Estimated by a model fitted to DFT

We ran ML-predicted r²SCAN+rVV10 on a film of BeTe(110) on CuBr(110) and found that its work of interfacial separation is 0.8 J/m^2. When a film of NiB(111) on BiOCl(001) is calculated with ML-predicted r²SCAN+rVV10 (remark: this method failed a lab check: work of separation), the work of interfacial separation is 0.32 J/m^2. When a film of Mo3Ga(100) on Cu15Si4(100) is calculated with ML-predicted r²SCAN+rVV10, the work of interfacial separation is 4.26 J/m^2. We ran ML-predicted r²SCAN+rVV10 on Pnma ZrPtGe(100) on Fm-3m Ca(110) and found that its work of interfacial separation is 2.51 J/m^2.